Output of a DFT surrogate for materials that may not exist (not simulated directly).

Cu₂Pd₆Si (space group Fmmm, #69) was studied in ML-r²SCAN, where its absorptance averaged over the solar spectrum in the opaque limit equals 33.8 %.

Zn₂InCr₃Se₈ (space group R-3m, #166) was studied in ML-r2SCAN and PBEsol+U, where its frequency ω of the strongest infrared-active mode equals 239 cm-1.